Rough figures, taken from calculations and perturbed at random

Within approximate HSE06, a single In vacancy in the first coordination shell of Mg at a site normally held by In in bixbyite In2O3 (remark: Mg_In–v_In(-4) may not be converged) is found to have a -3/-4 level relative to the VBM of 2.56 eV. Cu in interstitial configuration carrying total charge +1 in SiGe (ordered zinc-blende) was studied in approximate HSE06 (remark: The lowest form's or the saddle's largest moves, in the smaller cell and then in HSE06, add up to over 0.8 Å, so HSE06's value is less sure), where its migration barrier (in all three dimensions) equals 0.03 eV. Within approximate HSE06, N at a site normally held by O adjacent to F substituting for O in alpha-Al2O3 in R-3c is found to have a transition level for +2/+1 relative to the VBM of 0.75 eV. Re on W's site next to a vacancy of S in bulk 2H-WS2 was studied in approximate HSE06, where its (+1/0) level measured from the valence band maximum equals 0.06 eV. A complex of Zr on the Al sublattice and Sc on the Al sublattice at nearest-neighbour separation in wurtzite AlN was studied in approximate HSE06, where its binding energy with pair and constituents neutral equals -0.15 eV. W on the Hf site next to an O interstitial in HfZrO4 in Pc (an ordered alloy) was studied in approximate HSE06 (remark: W_Hf–O_i(-5) may not be converged; some electrons of W_Hf–O_i(-5) may be the host's own), where its E_C − ε(-2/-5) equals 0.65 eV. The W_Mo substitutional defect next to C substituting for S in 2H-MoS2 in P63/mmc was studied in approximate HSE06, where its binding energy (attraction positive) for C_S(-1) + W_Mo(0) → C_S–W_Mo(-1) equals -0.2 eV. A single F interstitial as a nearest neighbour of the Mg-on-Si substitution in 4H-SiC was studied in approximate HSE06, where its binding energy in the neutral charge state equals 3.21 eV. Within approximate HSE06, a single Ge atom replacing Si and N at a site normally held by O on neighbouring sites in α-quartz SiO2 is found to have a CBM-referenced depth of ε(+2/+1) of 7.68 eV. Within approximate HSE06, a nearest-neighbor pair of a missing zinc atom and a N_Se substitution in cubic ZnSe (remark: the host may rearrange around N_Se–v_Zn(+1); N_Se–v_Zn can rearrange into a lower defect; the host may rearrange around v_Zn(+1)) is found to have a binding energy for E_F pinned at the valence band's top of 1.6 eV. The 1NN complex of Al substituting for Ti with an extra H atom between lattice sites in rutile TiO2 was studied in approximate HSE06 (remark: sensitive to the host's soft mode), where its binding energy (positive if they attract) (Al_Ti(-1) + H_i(+1) → Al_Ti–H_i(0)) equals 0.41 eV. Within approximate HSE06, Ca on Ga's site next to S on N's site in wurtzite GaN is found to have a binding energy in the neutral charge state of 3.01 eV.